Surrogate-model predictions

crystal & theory & remark & work per unit area to separate the interface into two free surfaces [J m⁻²] \\
\hline
Y3TaO7(100) with a ZrGe(010) overlayer & estimated r2SCAN+rVV10 & this method failed a lab check: work of separation & 2.01 \\
Ti9Se2(100) with a fcc Co(110) overlayer & estimated r2SCAN+rVV10 & - & 4.94 \\
P4/mmm PdHg(111) on R-3m KDyS2(0001) & estimated r2SCAN+rVV10 & this method failed a lab check: work of separation & 0.45 \\
Sc2S3(001) with a Si(110) overlayer & estimated r2SCAN+rVV10 & - & 1.43 \\